These calculated values have been blurred a little, so none is exact

At the approximate HSE06 level, the Be_Ga-Li_i complex in β-Ga2O3 shows a transition level above valence band (+1/0) of 0.83 eV.

At the approximate HSE06 level, Al on Si's site next to P on Si's site in diamond cubic Si shows a complex binding energy with E_F at mid-gap of 0.66 eV.

At the approximate HSE06 level, a vacancy on the O sublattice paired with substitutional Si on the Ga site at nearest-neighbour distance in InGaZnO4 [P2/m] (an ordered alloy) shows a +3/+1 transition level relative to the CBM (downward) of 0.43 eV.

According to approximate HSE06, the first-neighbour pair formed by In at a site normally held by Hf and the F interstitial in monoclinic HfO2 (remark: In_Hf–F_i can rearrange into a lower defect; F_i can rearrange into a lower defect) has a binding energy (positive if they attract) (Fermi level at mid-gap) of -0.1 eV.

At the approximate HSE06 level, a vacant Si site beside a C atom occupying a Si site in β-Si3N4 (remark: C_Si–v_Si can rearrange into a lower defect; v_Si can rearrange into a lower defect) shows a binding energy for all-neutral constituents of 3.11 eV.

According to approximate HSE06, the O_i-O_i complex in alpha-quartz SiO2 has a transition level above valence band (+1/0) of 0.69 eV.

At the approximate HSE06 level, a complex of B replacing a C atom and B substituting for Si in 3C-SiC shows a transition level above valence band (+1/0) of 0.41 eV.

According to approximate HSE06, substitutional N on the O sublattice in HfZrO4 [Pc] (an ordered alloy) (remark: the host may rearrange around N_O(+5); N_O(+5) may not be converged) has a transition level above valence band (+5/+3) of 1.1 eV.